Mn4ZnCr2F14 in P3m1 by ML-HSE06 => predicted band gap 3.65 eV
NaCd$_2$AlS$_4$ (sodium cadmium aluminum sulfide) in #80 by ML-DD-r2SCANH with spin-orbit coupling => predicted band gap 3.85 eV
Cd$_9$Mg$_6$Na$_{10}$Te$_{18}$Se$_{12}$ in #115 by ML-QSGW => predicted band gap 1.73 eV
SnBaTeO in #160 by ML-evGW0 => predicted band gap 2.16 eV
In$_2$AlN$_3$ (indium aluminum nitride) in #8 by ML-G0W0 with spin-orbit coupling => predicted band gap 1.92 eV
Ag$_3$PS$_3$ in #161 by ML-HSE06 => predicted band gap 2.01 eV
LiMg$_2$InSb$_4$ (lithium magnesium indium antimonide) in #4 by ML-HSE06 => predicted band gap 1.01 eV
AlAuBr$_3$Cl in #1 by ML-HSE06 => predicted band gap 3.83 eV
Na3PoF in Pm-3m by ML-HSE06 => predicted band gap 2.44 eV
Ca$_2$MgMoO$_6$ (calcium magnesium molybdenum oxide) in #14 by ML-GW (G₀W₀@r2SCAN) => predicted band gap 4.37 eV
Pt$_3$Bi$_6$HgCd$_2$Se$_6$O$_{12}$ in #2 by ML-HSE06 => predicted band gap 1.60 eV
C$_6$H$_{13}$InO$_3$ in #12 by ML-HSE06 => predicted band gap 5.60 eV